Estimates for ideal, clean interfaces

Task: estimate the ML-predicted r2SCAN+rVV10 result for the MgPd(111) [Pm3̄m]/niobium(100) [Im3̄m] interface.
Answer: work of separation per unit area 3.51 J m⁻²